All values below are estimates from a machine-learned model of what the named method would give, not calculations or measurements. Some random noise has been added.

The estimated r2SCAN meta-GGA functional places the relaxed work of separation for an interface holding 0.62 ML of oxygen between CuPd(110) and GeO2(110) (rutile type) (remark: not checked against measurements) at 0.3 J/m².
Using estimated HSE06 hybrid DFT, we find that the Eb for neutral defects (positive if bound) for the Cu_Cd-H_Te associate in CdTe is 0.7 eV.
The pair binding energy (energy released on pairing) for neutral defects that estimated HSE06 hybrid DFT assigns to the boron-fluorine pair (B_i–F_O) in rutile (titania) is -0.15 eV.
For the binding energy (neutral defects, isolated defects minus complex) for nitrogen incorporated on the oxygen sublattice next to a vanadium interstitial defect in beta-gallium sesquioxide, the estimated HSE06 hybrid DFT value is 3.9 eV.
In estimated r2SCAN meta-GGA, the segregation energy (energy change on moving the dopant from inside the semiconductor to its most stable interface site) associated with magnesium on the Ge sublattice at the interface of Ge(111) with an overlayer of Tl (remark: an idealized interface) is -0.6 eV.
The value we adopt for the estimated HSE06 hybrid DFT binding energy (positive if they attract) (between neutral defects) of N on Ge's site next to Zr on Ge's site in diamond-cubic Ge (Fd-3m) is 2.43 eV.
